Q: What does an ML model of the study of adsorption in HSE06 (starting from r2SCAN's structures) give for the (010) surface of RaLaFeZrO6 in Pc?
A: The adsorption energy of S by HSE06 is 0.0 eV.

Task: estimate the ML-HSE06 with spin–orbit coupling result for Al0.375Ga0.625P0.8125Sb0.1875/In0.5Ga0.5P on GaAs(001) (remark: this method failed a lab check).
Answer: hole barrier from the first layer into the second 0.3 eV

Task: estimate the ML-DFT (r2SCAN) result for Ru<sub>3</sub>Cu<sub>6</sub>O<sub>13</sub> in Fm-3m, no. 225.
Answer: energy of formation -0.9 eV per atom

Q: What does ML-DFT (r2SCAN) give for SnMoTi<sub>2</sub> in Cmcm, no. 63?
A: The predicted band gap is 0.0 eV.

Task: estimate the ML-r2SCAN+rVV10 result for Zr<sub>2</sub>NiTe<sub>4</sub>(01-12) surface in R-3, no. 148.
Answer: work function 4.8 eV

Task: estimate the ML-r2SCAN+rVV10 result for amorphous silicon-phosphorus-nitrogen-hydrogen (13 at.% Si, 9 at.% P, 14 at.% N and 64 at.% H, 2.423 g/cc) (remark: a learned potential made the glass).
Answer: Young's modulus 129 GPa

Q: What does ML-r2SCAN+rVV10 give for amorphous silver-gallium-tellurium-selenium (35 at.% Ag, 12 at.% Ga, 28 at.% Te and 25 at.% Se) (remark: a learned potential made the glass)?
A: The formation energy is -0.2 eV/atom.

Q: What does ML-r2SCANh give for ReTe8Se7O32 in P-1?
A: The static permittivity is 17.